Approximate values from a learned model for known or invented materials (not first-principles results)

We ran ML-r²SCAN+U on a neutral vacancy on the O sublattice in orthorhombic LiPaO3 (Pca21) and found that its change of the net moment by a vacancy is 0.039 μB.
When a neutral O vacancy in Zn2AlAsO6 (C2/c) is calculated with ML-r²SCAN, the change of the net moment by a vacancy is 0.000 μB.
We ran ML-r²SCAN on a neutral vacancy on the N sublattice in tetragonal Hf15Mo5N19 (P4/m) and found that its change of the net moment by a vacancy is 0.002 μB.
When a neutral vacancy on the Ca sublattice in monoclinic CaAgSi (C2/m) is calculated with ML-r²SCAN, the change of the net moment by a vacancy is 0.002 μB.
When a neutral vacancy on the N sublattice in trigonal Na2SnN2 (P-3m1) is calculated with ML-r²SCAN, the change of the net moment by a vacancy is 0.868 μB.
When a neutral vacancy on the O sublattice in triclinic Mg2Mn3O7 (P-1) is calculated with ML-r²SCAN, the change of the net moment by a vacancy is 0.013 μB.
When a neutral vacancy on the La sublattice in orthorhombic La3Pt4Si4 (Immm) is calculated with ML-r²SCAN, the change of the net moment by a vacancy is -0.001 μB.
We ran ML-r²SCAN on a neutral N vacancy in ZnSi4N3 (P63/mmc) and found that its change of the net moment by a vacancy is -0.003 μB.
When a neutral vacancy on the Cl sublattice in monoclinic K5ICl4 (C2/m) is calculated with ML-r²SCAN+rVV10, the change of the net moment by a vacancy is 0.957 μB.
We ran ML-r²SCAN on a neutral Se vacancy in Pd2SiSe4 (I4/m) and found that its change of the net moment by a vacancy is 0.000 μB.
When a neutral vacancy on the Ta sublattice in orthorhombic TaPdMn (Pnma) is calculated with ML-r²SCAN+rVV10, the change of the net moment by a vacancy is 0.747 μB.
We ran ML-r²SCAN on a neutral vacancy on the O sublattice in monoclinic KNa3GaTa3O12 (P21/m) and found that its change of the net moment by a vacancy is -0.108 μB.
When a neutral S vacancy in Mg2ZnS3 (Fdd2) is calculated with ML-r²SCAN, the change of the net moment by a vacancy is 0.002 μB.
We ran ML-r²SCAN+rVV10 on a neutral vacancy on the S sublattice in orthorhombic BaNiS2 (Cmcm) and found that its change of the net moment by a vacancy is 0.006 μB.
When a neutral vacancy on the Hf sublattice in orthorhombic HfCoSi (Pnma) is calculated with ML-r²SCAN, the change of the net moment by a vacancy is -0.109 μB.
We ran ML-r²SCAN on a neutral Ba vacancy in BaPt2Al (Pmmn) and found that its change of the net moment by a vacancy is -0.001 μB.
When a neutral vacancy on the N sublattice in monoclinic SmZr5N6 (C2/m) is calculated with ML-r²SCAN (remark: 4f moments left out), the change of the net moment by a vacancy is 0.001 μB.
We ran ML-r²SCAN on a neutral vacancy on the O sublattice in orthorhombic Na2W2O7 (Cmce) and found that its change of the net moment by a vacancy is 0.002 μB.
We ran ML-r²SCAN on a neutral O vacancy in LaNbO4 (P21/c) and found that its change of the net moment by a vacancy is 0.002 μB.
When a neutral S vacancy in CsMnP2S7 (C2) is calculated with ML-r²SCAN+rVV10, the change of the net moment by a vacancy is 0.352 μB.
We ran ML-r²SCAN on a neutral Ac vacancy in AcAuAg (P-62m) and found that its change of the net moment by a vacancy is 0.000 μB.
When a neutral N vacancy in Li2MgGeZrN4 (P3m1) is calculated with ML-r²SCAN, the change of the net moment by a vacancy is 0.012 μB.
We ran ML-r²SCAN on a neutral Sr vacancy in Sr3Ag2Ge4Pd2 (P-42m) and found that its change of the net moment by a vacancy is 0.001 μB.
We ran ML-r²SCAN+rVV10 on a neutral vacancy on the Ba sublattice in orthorhombic BaSc2Se4 (Pmmn) and found that its change of the net moment by a vacancy is 0.011 μB.
We ran ML-r²SCAN on a neutral vacancy on the O sublattice in monoclinic Sc3O5 (C2/c) and found that its change of the net moment by a vacancy is -0.054 μB.
When a neutral vacancy on the Ta sublattice in tetragonal Hf8Ta25Si15 (I422) is calculated with ML-r²SCAN, the change of the net moment by a vacancy is 0.001 μB.
We ran ML-r²SCAN on a neutral vacancy on the Tl sublattice in monoclinic TlScMo2O8 (P2/c) and found that its change of the net moment by a vacancy is 0.016 μB.
When a neutral Tb vacancy in TbCuZnAs2 (P3m1) is calculated with ML-r²SCAN (remark: 4f moments left out), the change of the net moment by a vacancy is 0.002 μB.
When a neutral Te vacancy in Ag2GeTe3 (Imm2) is calculated with ML-r²SCAN+rVV10, the change of the net moment by a vacancy is -0.001 μB.
We ran ML-r²SCAN+rVV10 on a neutral Se vacancy in AgPd2Se4 (P2/m) and found that its change of the net moment by a vacancy is 0.000 μB.
When a neutral vacancy on the O sublattice in triclinic AsSbO5 (P-1) is calculated with ML-r²SCAN, the change of the net moment by a vacancy is 0.003 μB.
When a neutral vacancy on the O sublattice in tetragonal Sr5O4 (I4/m) is calculated with ML-r²SCAN+rVV10, the change of the net moment by a vacancy is 0.003 μB.